Surrogate-model predictions

Task: estimate the ML-r²SCAN+rVV10 result for cubic BaSe(100) on top of tetragonal CuBS2(101).
Answer: work of separation 0.91 J/m^2

Q: What does ML-r²SCAN+rVV10 give for cubic ZrO2(110) on top of trigonal Ba3MgNb2O9(11-20)?
A: The work of separation is 1.72 J/m^2.

Q: What does ML-r²SCAN+rVV10 give for Pm-3m RuAl(111) on P42/nmc HfO2(001) (remark: this method failed a lab check: work of separation)?
A: The work of separation is 1.86 J/m^2.

Q: What does ML-r²SCAN+rVV10 give for cubic HoHg(110) on top of orthorhombic Ga(111)?
A: The work of separation is 2.08 J/m^2.

Task: estimate the ML-r²SCAN+rVV10 result for cubic Ag(100) on top of rhombohedral Tl2O(0001) (remark: this method failed a lab check: work of separation).
Answer: work of separation 0.97 J/m^2

Task: estimate the ML-r²SCAN+rVV10 result for tetragonal HfH2(101) on top of hexagonal ThNi2(10-10).
Answer: work of separation 3.14 J/m^2

Task: estimate the ML-r²SCAN+rVV10 result for monoclinic CuAl(10-1) on top of cubic Co(100).
Answer: work of separation 3.65 J/m^2

Task: estimate the ML-r²SCAN+rVV10 result for cubic LaPb3(100) on top of orthorhombic AuSn4(001).
Answer: work of separation 1.34 J/m^2

Q: What does ML-r²SCAN+rVV10 give for tetragonal TiGa3(112) on top of cubic HoRh(110)?
A: The work of separation is 2.7 J/m^2.

Task: estimate the ML-r²SCAN+rVV10 result for hexagonal Hf(0001) on top of cubic HfRu(100).
Answer: work of separation 5.43 J/m^2

Task: estimate the ML-r²SCAN+rVV10 result for hexagonal Co(10-10) on top of rhombohedral Sb2Te2Se(0001) (remark: this method failed a lab check: work of separation).
Answer: work of separation 1.32 J/m^2

Task: estimate the ML-r²SCAN+rVV10 result for hexagonal NiAs(10-11) on top of hexagonal HfB2(11-20).
Answer: work of separation 3.24 J/m^2

Task: estimate the ML-r²SCAN+rVV10 result for orthorhombic CrB4(100) on top of cubic Pd(100).
Answer: work of separation 4.78 J/m^2

Task: estimate the ML-r²SCAN+rVV10 result for tetragonal NdOCl(001) on top of rhombohedral LaCuO2(01-12).
Answer: work of separation 0.65 J/m^2

Q: What does ML-r²SCAN+rVV10 give for cubic ZnS(110) on top of orthorhombic ZnGeN2(010)?
A: The work of separation is 0.83 J/m^2.

Q: What does ML-r²SCAN+rVV10 give for orthorhombic CaAg(001) on top of hexagonal InGaO3(11-20) (remark: this method failed a lab check: work of separation)?
A: The work of separation is 2.43 J/m^2.